Estimated by a model fitted to DFT

Q: What does estimated r2SCAN+rVV10 give for an A15 Cr₃Si(110)/δ-Ni₂Si(001) junction?
A: The work per unit area to separate the interface into two free surfaces is 5.63 J/m².

Task: estimate the estimated r2SCAN+rVV10 result for a spinel Mg₂GeO₄(110)/monoclinic XeF₄(102̄) junction.
Answer: work per unit area to separate the interface into two free surfaces 1.79 J/m²

Task: estimate the estimated r2SCAN+rVV10 result for Fm-3m Al(100) on Pm-3m TbMg(110).
Answer: work per unit area to separate the interface into two free surfaces 1.94 J/m²

Q: What does estimated r2SCAN+rVV10 give for a B2 PrMg(110)/hexagonal BN(0001) junction (remark: this method failed a lab check: work of separation)?
A: The work per unit area to separate the interface into two free surfaces is 0.31 J/m².

Q: What does estimated r2SCAN+rVV10 give for P4/mmm MnPd(110) on Pm-3n Cr3Si(110)?
A: The work per unit area to separate the interface into two free surfaces is 4.2 J/m².

Q: What does estimated r2SCAN+rVV10 give for a cubic ScPt₃(110)/tetragonal Si₃Ge(112) [diamond structure (110)] junction (remark: this method failed a lab check: work of separation)?
A: The work per unit area to separate the interface into two free surfaces is 4.26 J/m².

Task: estimate the estimated r2SCAN+rVV10 result for a monoclinic CuAl(001)/tetragonal TiAl₃(001) junction.
Answer: work per unit area to separate the interface into two free surfaces 3.12 J/m²

Q: What does estimated r2SCAN+rVV10 give for a C40 TaGe₂(0001)/bcc V(100) junction?
A: The work per unit area to separate the interface into two free surfaces is 4.04 J/m².

Q: What does estimated r2SCAN+rVV10 give for Fm-3m GdSb(100) on P63/mmc V2AlC(10-10)?
A: The work per unit area to separate the interface into two free surfaces is 1.75 J/m².

Task: estimate the estimated r2SCAN+rVV10 result for Pnma Ni2Si(101) on Immm Ti3B4(001).
Answer: work per unit area to separate the interface into two free surfaces 4.13 J/m²

Q: What does estimated r2SCAN+rVV10 give for a tetragonal WO₃(001)/sulvanite-type Cu₃TaTe₄(100) junction?
A: The work per unit area to separate the interface into two free surfaces is 0.42 J/m².

Q: What does estimated r2SCAN+rVV10 give for a hexagonal WC(101̄0)/cubic NaBr(110) junction (remark: this method failed a lab check: work of separation)?
A: The work per unit area to separate the interface into two free surfaces is 0.36 J/m².

Q: What does estimated r2SCAN+rVV10 give for the Ru(0001)/MoB₂(011̄2) (rhombohedral MoB₂ type) interface (remark: this method has passed no lab check, and failed one on pairs that react)?
A: The reversible work per unit area to separate the interface into two free surfaces is 4.31 J/m².

Q: What does estimated r2SCAN+rVV10 give for a TaN(112̄0) [P6̄2m]/tetragonal FePt(101) junction?
A: The work per unit area to separate the interface into two free surfaces is 1.82 J/m².

Task: estimate the estimated r2SCAN+rVV10 result for I4/m Ti5Se4(100) on R-3m HgIn(10-14).
Answer: work per unit area to separate the interface into two free surfaces 1.06 J/m²

Task: estimate the estimated r2SCAN+rVV10 result for a cubic K₂Pt(111)/hexagonal BN(0001) junction.
Answer: work per unit area to separate the interface into two free surfaces 0.31 J/m²

Task: estimate the estimated r2SCAN+rVV10 result for a cubic NaBr(110)/pyrochlore Ca₂Ta₂O₇(110) junction.
Answer: work per unit area to separate the interface into two free surfaces 0.39 J/m²

Q: What does estimated r2SCAN+rVV10 give for an orthorhombic SrSnO₃(010)/cubic Cu₃TaSe₄(100) junction?
A: The work per unit area to separate the interface into two free surfaces is 0.95 J/m².

Q: What does estimated r2SCAN+rVV10 give for a L12 HfIr₃(100)/orthorhombic SrHfO₃(010) junction (remark: this method failed a lab check: work of separation)?
A: The work per unit area to separate the interface into two free surfaces is 2.76 J/m².

Task: estimate the estimated r2SCAN+rVV10 result for P63mc Ru7B3(0001) on Fm-3m Cs2TeCl6(111) (remark: this method failed a lab check: work of separation).
Answer: work per unit area to separate the interface into two free surfaces 1.24 J/m²

Task: estimate the estimated r2SCAN+rVV10 result for a hexagonal Nb₂GaC(0001)/matlockite-type PbBrF(001) junction (remark: this method failed a lab check: work of separation).
Answer: work per unit area to separate the interface into two free surfaces 1.17 J/m²

Q: What does estimated r2SCAN+rVV10 give for R-3m Pt3Te4(0001) on P-62m Pd2Si(10-10)?
A: The work per unit area to separate the interface into two free surfaces is 1.36 J/m².

Q: What does estimated r2SCAN+rVV10 give for an orthorhombic Nb₂C(100)/hexagonal Nd(0001) junction?
A: The work per unit area to separate the interface into two free surfaces is 3.03 J/m².

Q: What does estimated r2SCAN+rVV10 give for a chalcopyrite MgGeP₂(101)/tetragonal MnO₂(110) junction?
A: The work per unit area to separate the interface into two free surfaces is 1.76 J/m².

Task: estimate the estimated r2SCAN+rVV10 result for a cubic SrO(100)/cubic BaSe(100) junction.
Answer: work per unit area to separate the interface into two free surfaces 0.44 J/m²

Q: What does estimated r2SCAN+rVV10 give for I4/mmm ZrH2(101) on Cmcm YGe(010)?
A: The work per unit area to separate the interface into two free surfaces is 2 J/m².

Q: What does estimated r2SCAN+rVV10 give for Pm-3m SrHg(100) on Pnma CaZrO3(010) (remark: this method failed a lab check: work of separation)?
A: The work per unit area to separate the interface into two free surfaces is 1.63 J/m².

Task: estimate the estimated r2SCAN+rVV10 result for a tetragonal PbTiO₃(100)/orthorhombic SrSnO₃(001) junction.
Answer: work per unit area to separate the interface into two free surfaces 1.61 J/m²

Q: What does estimated r2SCAN+rVV10 give for the Ru(0001)/Si₂N₂O(010) (sinoite type) interface (remark: this method failed its lab check)?
A: The reversible work per unit area to separate the interface into two free surfaces is 2.55 J/m².

Q: What does estimated r2SCAN+rVV10 give for a rhombohedral CrBr₃(0001)/cubic CdF₂(111) junction?
A: The work per unit area to separate the interface into two free surfaces is 0.29 J/m².

Q: What does estimated r2SCAN+rVV10 give for an AlB2-type ThNi₂(101̄0)/tetragonal Ti₂N(110) junction?
A: The work per unit area to separate the interface into two free surfaces is 5.21 J/m².

Task: estimate the estimated r2SCAN+rVV10 result for a cubic CdTe(100)/cubic SrZrO₃(100) junction.
Answer: work per unit area to separate the interface into two free surfaces 0.69 J/m²